Surrogate-model predictions

Calculations on P on Al's site next to P on O's site in rhombohedral LaAlO3 (space group R-3c) with ML-HSE yield an E_b (> 0 is attractive) for neutral defects of 2.78 eV. With ML-estimated r²SCAN, we obtain for Br migration by the interstitial mechanism in GeO2 (space group P42/mnm) (rutile, charge +1) a migration barrier of 0.66 eV. With estimated HSE, we obtain for the Zr-N pair (Zr_{La}–N_{i}) in hexagonal La2O3 (space group P-3m1) (remark: shallow levels aren't counted) a (2+/0) transition level above the valence band of 2.44 eV. Calculations on migration of the S interstitial in LiO3Ta (space group R3c) (rhombohedral, q = +2) with ML-r²SCAN yield a migration barrier of 1.13 eV. With surrogate HSE, we obtain for the La-Mo pair (La_{In}–Mo_{In}) in bixbyite In2O3 (remark: shallow levels aren't counted) a (3+/2+) triple donor level below the conduction band of 0.96 eV. With ML-predicted r²SCAN, we obtain for O-vacancy-assisted migration of O-site C in O3Sc2 (space group Ia-3) (bixbyite, q = -2) a migration barrier of 2.94 eV. Calculations on In on Al's site next to interstitial Fe in alpha-Al2O3 (space group R-3c) with ML-estimated HSE yield an E_b (> 0 is attractive) for Fermi level at the conduction band minimum of 0.86 eV. Calculations on Ca on Al's site next to interstitial Be in wurtzite AlN (space group P63mc) with ML-HSE yield an E_b (> 0 is attractive) for Ca_{Al} (q = 0) + Be_{i} (q = +2) → (Ca_{Al}-Be_{i}) (q = +2) of 0.96 eV.